Machine-learning estimates, not calculations

Calculations on a film of cubic SrN2O6(100) on cubic NaCl(100) with estimated r2SCAN+rVV10 yield an interfacial work of separation of 0.21 J/m2.